Predictions of a model fitted to DFT for known or invented materials.

When melt-quenched amorphous Si$_{0.96}$Y$_{0.04}$O$_{1.98}$ is calculated with ML-DFT (r2SCAN) (remark: a learned potential made the glass), the per-atom formation energy is -2.95 eV per atom. When the (20$\bar{1}$) facet of monoclinic Ni$_{8}$Co$_{2}$Cu (C2/m, monoclinic) is calculated with ML-DFT (r2SCAN), the work function is 4.63 eV. When the (1$\bar{1}$1) facet of triclinic MgCo$_{8}$Si$_{10}$O$_{30}$ (P1, triclinic) is calculated with ML-DFT (r2SCAN), the specific surface energy is 0.85 J m⁻². When rhombohedral ordered Mg$_{0.8}$Cd$_{0.2}$S (R$\bar{3}$m, rhombohedral) is calculated with ML-r²SCAN+rVV10, the bulk modulus K is 83 GPa. We ran ML-DFT (PBEsol) on hexagonal AgMgAl (P6$_{3}$/mmc, hexagonal) and found that its room-temperature resistivity is 7.8 μΩ-cm. When monoclinic CaSnPd$_{2}$ (P2$_{1}$/m, monoclinic) is calculated with ML-DFT (r2SCAN), the bulk modulus K is 81 GPa. When monolayer BiOI on CoSi2(111) is calculated with ML-r²SCAN+rVV10, the unrelaxed work of separation W$_{sep}$ is 0.28 J m⁻². When TiO2-terminated cubic perovskite-type SrTiO$_{3}$(001) covered by RuAl(110) is calculated with ML-r²SCAN+rVV10 with HSE06 band edges, the Schottky barrier to the conduction band is 0.33 eV. When the (50$\bar{2}$) facet of monoclinic FeN$_{6}$Zn$_{3}$ (P2$_{1}$/m, monoclinic) is calculated with ML-RPBE, the adsorption energy of CO calculated with the RPBE functional is -0.48 eV. We ran ML-HSE06 on a learned potential's paths on vanadium vacancy diffusion in hexagonal Hf$_{2}$V$_{2}$S$_{6}$O$_{3}$ (P6$_{3}$/mmc, hexagonal) (ion charge: 2, path: the easiest) and found that its migration energy is 1.72 eV. We ran ML-r²SCAN+rVV10 on Ge$_{2}$Sb$_{2}$Te$_{5}$(0001) (P$\bar{3}$m1) on SrS(100) (Fm$\bar{3}$m) (remark: this method failed a lab check) and found that its separation work is 0.33 J m⁻². We ran ML-r²SCAN+rVV10 on melt-quenched amorphous Zn$_{0.67}$Ga$_{0.19}$In$_{0.14}$O$_{1.16}$ (remark: a learned potential made the glass) and found that its mass density is 5.69 g/cc. When monoclinic SrU$_{2}$S$_{5}$ (P2$_{1}$/c, monoclinic) is calculated with ML-r²SCAN+rVV10, the formation energy per atom is -2.03 eV per atom. When a hydrogen interstitial defect in monoclinic YInGaMoN$_{5}$ (P2$_{1}$/m, monoclinic) is calculated with ML-hybrid DFT (HSE06) (remark: further charges may be stable), the trap level E$_{t}$ − E$_{v}$ (+/0) is 2.13 eV. We ran ML-r²SCAN+rVV10 with HSE06 band edges on ZnSnF$_{6}$(01$\bar{1}$2) (R$\bar{3}$) covered by Bi$_{2}$In$_{4}$S$_{9}$(001) (P2$_{1}$/m) and found that its E$_{v}$(Bi$_{2}$In$_{4}$S$_{9}$) - E$_{v}$(ZnSnF$_{6}$) is 4.61 eV. We ran ML-DFT (r2SCAN) on the (110) facet of orthorhombic Na$_{4}$Cu$_{2}$Te$_{2}$S (Cmcm, orthorhombic) and found that its valence band maximum below the vacuum level is 3.79 eV.